These calculated values have been blurred a little, so none is exact.

For the Na0.5Ag0.5Ta0.5Nb0.5O3–LaAlO3 heterointerface, strained to Na0.5Ag0.5Ta0.5Nb0.5O3 (001), approximate dielectric-dependent hybrid + spin-orbit coupling gives the Ev(Na0.5Ag0.5Ta0.5Nb0.5O3) - Ev(LaAlO3) as 0.59 eV.
Note on substitutional Sn on Ge or Si sites at the Si0.5Ge0.5/Si(001) interface (1.69×10¹⁴ per cm²) (remark: the alloy is an ordered stand-in): change in the band offsets of Si0.5Ge0.5 relative to Si with approximate r2SCAN is 0.0 eV.
For Ga_Si at the a-Ti0.62(Si,Ge)0.38/Si0.5Ge0.5 contact (sample 3, plane 1, site 1, neighbors: 3 Ti, 2 Ge, 1 Si), we find the approximate HSE06 + spin-orbit coupling change in electron Schottky barrier height to be 0.0 eV.
The approximate r²SCAN with HSE06 band edges n-type barrier height for α-Ga2O3(0001) contacted by ErSi (remark: this method failed its lab check; 4f levels left out) is about -0.27 eV.
For reference, the approximate r²SCAN+rVV10 work of separation (WoS) for P63/mmc Ta3AlC2(0001) on a P63/mmc Ti2AlN(0001) substrate is 5.86 J m⁻².
The predicted E_seg (from bulk Si) for Sn in place of Ge or Si at the interface of Si0.5Ge0.5 on Si(001) (0.84×10¹⁴ per cm²) (remark: the alloy is an ordered stand-in), using approximate r2SCAN, is about -0.06 eV.
The predicted Ev(WSe2) - Ev(CuBS2) for P63/mmc WSe2(0001) on I-42d CuBS2(110), using approximate r²SCAN+rVV10 with HSE06 band edges, is 1.16 eV.
For migration of the Mg_Nb–Va_Nb pair in bcc niobium metal (Im-3m), we find the approximate r2SCAN diffusion activation energy Q to be about 3.57 eV.
In the approximate r²SCAN+rVV10 with HSE06 band edges description of P-43m Cu3NbSe4(110) on P-4m2 InGaSb2(100) [zincblende (110)], the Ev(Cu3NbSe4) - Ev(InGaSb2) is -0.86 eV.
Our approximate r2SCAN estimate of the three-dimensional migration energy for migration of the Te_C–Va_C pair in diamond-cubic carbon (Fd-3m, charge state 0) (remark: r2SCAN's barrier changed by -0.51 eV from the smaller supercell to the larger, so it may not be converged in the cell's size) is about 11.0 eV.
Approximate r2SCAN | substitutional O on the As or P site at the In0.5Ga0.5P/GaAs(001) heterointerface (1.56×10¹⁴ per cm²) | segregation energy E_seg from the GaAs interior | -0.7 eV
In the case of the C–Ga complex (C_O–Ga_Zr) in m-zirconium oxide, the metastable (−1/0) thermodynamic transition level below the conduction band edge from approximate HSE06 is 1.75 eV.
The entry for the InAs/GaSb(001) heterojunction records the approximate HSE06 Ec(InAs) - Ec(GaSb) as -0.80 eV.
